Surrogate-model predictions

Formula & Functional & Remark & Work of separation [J/m²] \\
\hline
Imma BaAg2(121) on Pnma Ni2Si(001) & ML-r²SCAN+rVV10 & - & 2.12 \\
CaI2 (0001) covered by Bi4Se3 (0001) & ML-r²SCAN+rVV10 & this method failed a lab check: work of separation & 0.24 \\
hexagonal La (0001) covered by PdCoO2 (0001) & ML-r²SCAN+rVV10 & - & 5.36 \\
Ga (111) covered by VNi3 (101) & ML-r²SCAN+rVV10 & - & 4.05 \\
IrGe4 (0001) covered by IrSi (101) & ML-r²SCAN+rVV10 & - & 2.49 \\
cubic LaAlO3 (110) covered by VIr3 (111) & ML-r²SCAN+rVV10 & this method failed a lab check: work of separation & 1.58 \\
Fm-3m CdF2(111) on Cmcm BaPdS2(010) & ML-r²SCAN+rVV10 & - & 0.68 \\
ZnWO4 (010) covered by SnO2 (100) & ML-r²SCAN+rVV10 & - & 0.66 \\
Ta2C (01-11) covered by HfIr3 (110) & ML-r²SCAN+rVV10 & - & 5.64 \\
TaIr3 (110) covered by Pd3Sn (111) & ML-r²SCAN+rVV10 & - & 3.7 \\
NbPd3 (101) covered by ZrRu (110) & ML-r²SCAN+rVV10 & - & 4.74 \\
RuB2 (001) covered by TiAl (101) & ML-r²SCAN+rVV10 & - & 4.65 \\
trigonal La2O3 (0001) covered by Rb2P3 (111) & ML-r²SCAN+rVV10 & - & 0.44 \\
LaRh2 (110) covered by TiAl (101) & ML-r²SCAN+rVV10 & - & 3.62 \\
P6/mmm LaGa2(0001) on I4/mcm CuAl2(110) & ML-r²SCAN+rVV10 & - & 2.31 \\
BAsO4 (100) covered by LuTaO4 (11-1) & ML-r²SCAN+rVV10 & - & 0.48 \\
Ag3Sn (001) covered by Sc2C (0001) & ML-r²SCAN+rVV10 & - & 2.61 \\
Ba5Ta4O15 (0001) covered by rhombohedral Ga2O3 (0001) & ML-r²SCAN+rVV10 & - & 1.32 \\
Ti (10-10) covered by Ag3Sn (001) & ML-r²SCAN+rVV10 & - & 3.34 \\
Fddd TiGe2(111) on P21/m HfS3(001) & ML-r²SCAN+rVV10 & this method failed a lab check: work of separation & 0.31 \\
Ta3N5 (001) covered by fcc Co (100) & ML-r²SCAN+rVV10 & this method failed a lab check: work of separation & 2.64 \\
NiAl (110) covered by In (110) & ML-r²SCAN+rVV10 & - & 1.88 \\
Fd-3m PrPt2(110) on Ia-3 Ho2O3(110) & ML-r²SCAN+rVV10 & this method failed a lab check: work of separation & 1.95 \\
CaPtO3 (001) covered by CuBSe2 (103) & ML-r²SCAN+rVV10 & - & 1.09 \\